ML-DFT (r2SCAN) gives PdNiLaSbAs [P4/nmm] a shear modulus of 42.8 GPa.
ML-r2SCAN+rVV10 predicts that GdCsSe2 [R-3m] (at 300 K) has an isotopically pure lattice thermal conductivity of 3.02 W/(m K).